Estimates, from a fitted model

# ML-estimated fundamental gap [eV]
orthorhombic Sr0.9Ba0.1In2O4 (Pnma, #62) | 3.71
Cd1 Ge2 Mg1 P4 | 2.05
orthorhombic Bi2 Nd1 O9 P1 Ti1 (Pbam, #55) | 3.11
In2 Se4 Te1 | 1.58
SrHgGeS4 | 3.01
cubic Te2Os0.9Ti0.1 (Pa-3, #205) | 0.32
Gd0.5Pr0.5Cl3 | 5.68
Li2 Nb4 O19 Se4 | 3.61
Ca0.9Sr2.1Fe2Sn3O12 | 2.39
Cd1.8Zn0.2STe | 1.67
Ag0.4Cu7.6SiSe6 | 1.35
YAgS2 | 2.59
Cs1 K3 Se8 Sn3 | 2.08
O1 S1 Ti1 | 1.18
Rb0.1TlAg0.9S | 1.23
Ba0.29Rb0.71Co2Se3 | 0.55
Cd1 Cs1 I3 | 3.25
PdS0.22Se1.78 | 0.62
ScAsO4 | 5.57
Rb3Bi2F9 | 4.77
InP0.1Sb0.9 | 0.20
Li1 O6 P1 S1 | 8.13
Na1 P2 Sb1 Se6 | 1.89
Li0.8Zn0.18Ge1.82Ga0.2N3 | 3.58